Estimates for ideal, clean interfaces

I4/mmm Gd2BiO2(101) on Pm-3m NbRh3(100) | ML-estimated r²SCAN+rVV10 | W_sep: 2.4 J/m^2
orthorhombic CoGe2 (201)/hexagonal TaB2 (0001) | ML-estimated r²SCAN+rVV10 | W_sep: 4.3 J/m^2
tetragonal HfO2 (100)/wolframite InNbO4 (010) | ML-estimated r²SCAN+rVV10 | W_sep: 1.7 J/m^2
orthorhombic BaPdS2 (110)/monoclinic Ga2O3 (100) | ML-estimated r²SCAN+rVV10 | W_sep: 0.6 J/m^2
P-6m2 WN(10-10) on Im-3m Cr(100) | ML-estimated r²SCAN+rVV10 | W_sep: 3.8 J/m^2
cubic TiIr3 (110)/hexagonal MoC (11-20) | ML-estimated r²SCAN+rVV10 | W_sep: 5.1 J/m^2
I-42d CuGaS2(101) on R-3m RbHoSe2(10-14) | ML-estimated r²SCAN+rVV10 | W_sep: 0.6 J/m^2
tetragonal ZrAl3 (101)/cubic Li2Te (111) | ML-estimated r²SCAN+rVV10 (remark: this method failed a lab check: work of separation) | W_sep: 0.7 J/m^2
rhombohedral RbLaS2 (10-14)/rhombohedral NiBr2 (0001) | ML-estimated r²SCAN+rVV10 | W_sep: 0.3 J/m^2
hexagonal SrCuAs (0001)/cubic GaSb (111)A | ML-estimated r²SCAN+rVV10 | W_sep: 1.1 J/m^2
cubic LaMg2 (111)/cubic La (110) | ML-estimated r²SCAN+rVV10 | W_sep: 1.9 J/m^2
C2/m TaTe2(20-1) on P63/mmc Dy(10-11) | ML-estimated r²SCAN+rVV10 | W_sep: 2 J/m^2
cubic V3Sb (100)/orthorhombic GeS (100) | ML-estimated r²SCAN+rVV10 (remark: this method failed a lab check: work of separation) | W_sep: 2.3 J/m^2
rhombohedral MoB2 (10-11)/tetragonal YPO4 (100) | ML-estimated r²SCAN+rVV10 (remark: this method failed a lab check: work of separation) | W_sep: 1.2 J/m^2
cubic NiAl (110)/rhombohedral SbI3 (01-12) | ML-estimated r²SCAN+rVV10 (remark: this method failed a lab check: work of separation) | W_sep: 1 J/m^2
tetragonal BaSrTi2O6 (100) [perovskite (110)]/cubic YNiBi (110) | ML-estimated r²SCAN+rVV10 | W_sep: 1.6 J/m^2
Pb (001) coating on VB (111) | ML-estimated r²SCAN+rVV10 (remark: this method has passed no lab check, and failed one on pairs that react) | W_sep: 1.7 J/m^2
cubic SrTl (110)/hexagonal MnSb (10-10) | ML-estimated r²SCAN+rVV10 | W_sep: 1.5 J/m^2
rutile RuO2 (101)/fcc Ag (111) | ML-estimated r²SCAN+rVV10 | W_sep: 1.2 J/m^2
fcc Al (100)/tetragonal Sr4As2O (101) | ML-estimated r²SCAN+rVV10 (remark: this method failed a lab check: work of separation) | W_sep: 1 J/m^2
cubic TiRu (100)/rhombohedral MoB2 (10-14) | ML-estimated r²SCAN+rVV10 | W_sep: 4.4 J/m^2
bcc Mo (110)/rhombohedral NaInS2 (10-14) | ML-estimated r²SCAN+rVV10 (remark: this method failed a lab check: work of separation) | W_sep: 2 J/m^2
orthorhombic Ag2SiO3 (001)/orthorhombic Ca3AsN (100) | ML-estimated r²SCAN+rVV10 | W_sep: 3 J/m^2
Pm-3m Ti3AlC(110) on P4/mbm Ta3B2(111) | ML-estimated r²SCAN+rVV10 | W_sep: 5 J/m^2
orthorhombic SrNbO3 (010)/tetragonal TiAlN2 (001) [rock salt (100)] | ML-estimated r²SCAN+rVV10 | W_sep: 4 J/m^2
hexagonal Zr3Al3C5 (0001)/cubic Cu3Au (111) | ML-estimated r²SCAN+rVV10 | W_sep: 2.7 J/m^2
Mo (110) coating on ReB2 (11−20) | ML-estimated r²SCAN+rVV10 (remark: this method has passed no lab check, and failed one on pairs that react) | W_sep: 5.6 J/m^2
tetragonal ZrSiSe (001)/antiperovskite Ti3InN (100) | ML-estimated r²SCAN+rVV10 | W_sep: 1.6 J/m^2
Pm-3m LaPd3(111) on Imma MgB7(001) | ML-estimated r²SCAN+rVV10 (remark: this method failed a lab check: work of separation) | W_sep: 3 J/m^2
Cmcm Fe3Al2Si4(010) on I41md NbP(001) | ML-estimated r²SCAN+rVV10 | W_sep: 3.7 J/m^2
C15 HfMo2 (110)/monoclinic HfSe3 (001) | ML-estimated r²SCAN+rVV10 (remark: this method failed a lab check: work of separation) | W_sep: 2.4 J/m^2
P4132 Mo3Al2C(100) on P6/mmm TiB2(10-12) | ML-estimated r²SCAN+rVV10 | W_sep: 4.5 J/m^2